Surrogate-model predictions

{"formula": "Na (110)/MoN (101̄1) (δ-MoN type) stack", "xc": "ML-r2SCAN+rVV10", "remark": "this method has passed no lab check, and failed one on pairs that react", "ideal work of separation (W_sep) [J/m2]": 1.43}
{"formula": "NiGe (001) with an Ir₂Si (001) overlayer", "xc": "ML-r2SCAN+rVV10", "separation work [J/m2]": 3.32}
{"formula": "YB₁₂ (111) with a HfRu (111) overlayer", "xc": "ML-r2SCAN+rVV10", "separation work [J/m2]": 5.24}
{"formula": "4H SiC(0001)A on C2/m MnPS3(001)", "xc": "ML-r2SCAN+rVV10", "separation work [J/m2]": 1.37}
{"formula": "Zr₃Al₃C₅ (0001) with a Pd₃Sn (111) overlayer", "xc": "ML-r2SCAN+rVV10", "separation work [J/m2]": 3.07}
{"formula": "Mn₂Au (001) with a PtSn₂ (111) overlayer", "xc": "ML-r2SCAN+rVV10", "separation work [J/m2]": 2.09}
{"formula": "Ag (100) with a TiGa₃ (001) overlayer", "xc": "ML-r2SCAN+rVV10", "separation work [J/m2]": 2.18}
{"formula": "SrZn₂As₂ (101̄1) with a WN (101̄0) overlayer", "xc": "ML-r2SCAN+rVV10", "remark": "this method failed a lab check: work of separation", "separation work [J/m2]": 0.8}